These calculated values have been blurred a little, so none is exact

germanium, Al_Ge-Li_i pair by approximate HSE06 -> binding energy, neutral complex from neutral partners 0.74 eV
HfSiO4 [I41/amd], P on Si's site next to interstitial H by approximate HSE06 -> binding energy for P_Si(-1) + H_i(-1) → P_Si–H_i(-2) 0.03 eV
cubic BN, V_B defect paired with a single C atom replacing N at nearest-neighbour distance by approximate HSE06 (remark: C_N–v_B can rearrange into a lower defect) -> transition level above valence band (-1/-2) 2.84 eV
o-HfO2 [Pca21], titanium at a hafnium site next to a vacant hafnium site by approximate HSE06 (remark: the host may rearrange around Ti_Hf–v_Hf(-1); Ti_Hf–v_Hf can rearrange into a lower defect) -> thermodynamic charge transition level (-1/-2) from the valence band 2 eV
4H-SiC, single H interstitial immediately neighbouring a single Si vacancy by approximate HSE06 (remark: v_Si–H_i can rearrange into a lower defect; v_Si can rearrange into a lower defect) -> binding energy (positive if they attract) (v_Si(-1) + H_i(+1) → v_Si–H_i(0)) 4.21 eV
zinc-blende GaP, Mg on Ga's site next to Zn on Ga's site by approximate HSE06 -> charge-conserving binding energy for Mg_Ga(-1) + Zn_Ga(-1) → Mg_Ga–Zn_Ga(-2) -0.5 eV
silicon, Ga substituting for Si next to P on the Si site by approximate HSE06 -> binding energy for all-neutral constituents 1.53 eV
β-Ga2O3, C on O's site next to Zn on Ga's site by approximate HSE06 -> association energy for C_O(0) + Zn_Ga(-1) → C_O–Zn_Ga(-1) -0.18 eV
zinc-blende InP [F-43m], Se at a site normally held by P in the first coordination shell of Sn on the In sublattice by approximate HSE06 -> binding energy (positive if they attract) (Se_P(+1) + Sn_In(+1) + e⁻ → Se_P–Sn_In(+1)) -0.33 eV
diamond, Al on C's site next to N on C's site by approximate HSE06 -> E(-1/-2) − E_VBM 5.27 eV
hexagonal GaN, nearest-neighbor pair of a Zn atom occupying a Ga site and a C atom occupying a N site by approximate HSE06 -> binding energy of the neutral pair 0.67 eV
cubic CdTe, one P atom in place of a host Te atom and substitutional Na on the Cd site side by side by approximate HSE06 -> energy of the -1/-2 transition above the valence band top 1.06 eV
zinc-blende BAs, single H interstitial as a nearest neighbour of the Si-on-B substitution by approximate HSE06 -> pair binding energy for a Fermi level at the valence band's top -0.62 eV
theta-Al2O3, N on the O sublattice immediately neighbouring N occupying one O site by approximate HSE06 -> fixed-charge binding energy (q = +2) 2.72 eV
quartz-type GeO2, complex of Al substituting for Ge and Si on the Ge site by approximate HSE06 -> fixed-charge binding energy (q = 0) 0.07 eV
antiferrodistortive SrTiO3, Al_Ti-Mg_Ti complex by approximate HSE06 (remark: sensitive to the host's soft mode; the perfect host can distort, which the reference lacks; the host may rearrange around Al_Ti–Mg_Ti(0)) -> (0/-1) level measured from the valence band maximum 0.28 eV
bixbyite In2O3, complex of hafnium substituting for indium and a W_In substitution by approximate HSE06 (remark: Hf_In–W_In(+4) may not be converged) -> ε(+4/+3) above the valence band maximum 2.25 eV
monoclinic ZrO2, Ga on Zr's site next to Ge on Zr's site by approximate HSE06 -> neutral complex dissociation energy 0.57 eV
wurtzite AlN [P63mc], Mg at an Al site beside Be replacing an Al atom by approximate HSE06 -> 0/-1 ionization level above the VBM 0.59 eV
zircon, ZrSiO4, one F atom in place of a host O atom and N substituting for O on neighbouring sites by approximate HSE06 -> binding energy of the +1 complex 0.33 eV
wurtzite ZnO [P63mc], complex of the O vacancy and a vacant O site by approximate HSE06 -> binding energy (attraction positive) for v_O(0) + v_O(+2) → v_O–v_O(+2) 0.38 eV
crystalline InGaZnO4, with Ga and Zn ordered in rows, nearest-neighbor pair of tin in place of one gallium atom and magnesium in place of one zinc atom by approximate HSE06 -> neutral-state association energy -0.26 eV
zinc-blende GaSb, Ca atom at an interstitial site with charge +2 by approximate r2SCAN -> hopping barrier for long-range diffusion (in all three dimensions) 1.31 eV
β-Si3N4, Al substituting for Si immediately neighbouring substitutional Si on the N site by approximate HSE06 -> pair binding energy for a Fermi level at mid-gap 0.08 eV
quartz (SiO2) [P3221], H_i defect adjacent to Ge substituting for Si by approximate HSE06 -> binding energy for E_F pinned at mid-gap 0.17 eV
tungstenite (WS2) [P63/mmc], oxygen substituting for sulfur paired with a H_i interstitial by approximate HSE06 -> energy gain upon O_S(0) + H_i(0) → O_S–H_i(0) 0.93 eV
zinc-blende GaAs, N on the As sublattice as a nearest neighbour of a single H interstitial by approximate HSE06 (remark: the host may rearrange around N_As–H_i(-1)) -> binding energy when E_F lies at the conduction band's bottom 0.96 eV
hexagonal La2O3, Ge substituting for La and an extra H atom between lattice sites side by side by approximate HSE06 (remark: some electrons of Ge_La–H_i(-3) may be the host's own; the host may rearrange around Ge_La–H_i(-3)) -> fixed-charge binding energy for Ge_La(-2) + H_i(-1) → Ge_La–H_i(-3) -0.18 eV
zinc-blende SiGe, nearest-neighbor pair of a Sb atom occupying a Si site and B replacing a Si atom, an ordered alloy by approximate HSE06 (remark: B_Si(-1) can rearrange into a lower defect) -> energy lowering upon pairing, B_Si(-1) + Sb_Si(+1) → B_Si–Sb_Si(0) 0.28 eV
Hf0.5Zr0.5O2 in hafnia's polar orthorhombic form, with Hf and Zr in alternate (001) planes, nearest-neighbour pair of La at a site normally held by Hf and one Sr atom in place of a host Hf atom by approximate HSE06 -> binding energy of the complex formed via La_Hf(0) + Sr_Hf(0) → La_Hf–Sr_Hf(0) 0.62 eV
cuprite Cu2O, Zn at a Cu site beside a Na_Cu substitution by approximate HSE06 -> fixed-charge binding energy (q = 0) 0.39 eV
cubic Sc2O3, Si on Sc's site next to Zr on Sc's site by approximate HSE06 -> binding energy of the pair in charge state -2 0.21 eV